These calculated values have been blurred a little, so none is exact

According to approximate HSE06, Mg on B's site next to N on B's site in h-BN (P63/mmc) (remark: Mg_B–N_B(-2) has rearranged away from the named sites; some electrons of Mg_B–N_B(-2) may be the host's own; the host may rearrange around Mg_B–N_B(-2)) has a transition level above valence band (-1/-2) of 5.55 eV.

At the approximate HSE06 level, Sr on Hf's site next to Sr on Hf's site in HfZrO4 (Pc) (an ordered alloy) (remark: the host may rearrange around Sr_Hf–Sr_Hf(+1); a lower state of Sr_Hf–Sr_Hf(+1) may be missing; the host may rearrange around Sr_Hf–Sr_Hf(0)) shows a transition level above valence band (+1/0) of 0.23 eV.

At the approximate HSE06 level, Ca on Zr's site next to Ga on Zr's site in monoclinic ZrO2 (P21/c) (remark: the host may rearrange around Ca_Zr–Ga_Zr(+1); a lower state of Ca_Zr–Ga_Zr(+1) may be missing; the host may rearrange around Ca_Zr–Ga_Zr(0)) shows a transition level above valence band (+1/0) of 0.76 eV.

According to approximate HSE06, the ($\mathrm{P_{S}}$ + $\mathrm{Ta_{Mo}}$) complex in 2H-MoS$_2$ has a transition level above valence band (0/-1) of 0.34 eV.

At the approximate HSE06 level, Li on Ga's site next to Sc on Ga's site in wurtzite GaN (P63mc) shows a transition level above valence band (0/-1) of 0.59 eV.

According to approximate HSE06, the ($\mathrm{Be_{Al}}$ + $\mathrm{Ge_{Al}}$) complex in AlN has a transition level above valence band (0/-2) of 5.64 eV.

At the approximate HSE06 level, the ($\mathrm{Ti_{Hf}}$ + $\mathrm{V_{Hf}}$) complex in hafnon (HfSiO$_4$) (remark: Ti_Hf–v_Hf(-4) may not be converged) shows a transition level above valence band (-2/-4) of 2.45 eV.

According to approximate HSE06, Mg on Zn's site next to N on O's site in InGaZnO4 (P2/m) (an ordered alloy) (remark: Mg_Zn–N_O(+4) has rearranged away from the named sites; Mg_Zn–N_O(+4) may not be converged) has a transition level above valence band (+4/0) of 0.65 eV.